# Surrogate-model predictions for possibly hypothetical materials (not first-principles results)

triclinic CsKRbCa$_{2}$I$_{7}$ in P$\bar{1}$ | ML-r²SCAN+rVV10 | estimated energy gap 4.31 eV
orthorhombic Sr$_{2}$Cu$_{3}$O$_{5}$ in Cmmm | ML-r2SCAN | ε$_{∞}$ (r2SCAN) 6.51
melt-quenched amorphous aluminum hafnium oxynitride (Hf/(Al+Hf) = 0.38, N/(N+O) = 0.23) | ML-r²SCAN+rVV10 (remark: a learned potential made the glass) | mass density 6.16 g cm⁻³
rhombohedral HfHg$_{2}$S$_{4}$ (0001) in R$\bar{3}$m | ML-r²SCAN+rVV10 | E$_{vac}$ − E$_{VBM}$ 6.31 eV
P63/mmc BN(0001) on Aea2 Si2CN4(100) | ML-r²SCAN+rVV10 with HSE06 band edges | VBO (film relative to the substrate) 0.77 eV
Al0.75Ga0.25N/In0.125Ga0.875N on GaN(10−10) | ML-HSE06 + spin-orbit coupling (remark: this method failed a lab check) | CBO (second layer relative to the first layer) -1.08 eV
trigonal PdSc$_{4}$Sn$_{8}$ in P$\bar{3}$m1 | ML-r2SCAN | estimated energy gap 0.00 eV
monoclinic Ni$_{2}$PaNpO$_{8}$ in Cm | ML-r2SCAN | electron effective mass m* 12.9 m_0